| Formula | Symmetry | Method | Remark | Result |
|---|---|---|---|---|
| Y2Zr5O13 | R3, rhombohedral | ML-r²SCAN | - | formation energy -3.76 eV per atom |
| amorphous Al65Y18Si17 oxide | - | ML-HSE | a learned potential made the glass | predicted gap with tail states 5.43 eV |